Surrogate-model predictions

{"formula": "θ-Al2O3", "case": "O monovacancy in the first coordination shell of substitutional Mn on the Al site", "xc": "ML-predicted HSE06", "binding energy (Fermi level at the conduction band's bottom) [eV]": 0.59}